Estimated by a model fitted to DFT

ML-predicted HSE06 run on wurtzite ZnO, complex of Si replacing a Zn atom and a Be interstitial (remark: shallow levels aren't counted) finished: thermodynamic +4/+2 level above the valence band = 2.02 eV
surrogate HSE06 run on ZB GaAs, Sb on Ga's site next to interstitial O (remark: shallow levels aren't counted) finished: thermodynamic +2/+1 level above the valence band = 1.28 eV